# Learned estimates of DFT results for possibly hypothetical materials

AcTi3O7 (P21/m, no. 11) by ML-r2SCAN+U -> highest LO phonon frequency at Γ 816 cm^-1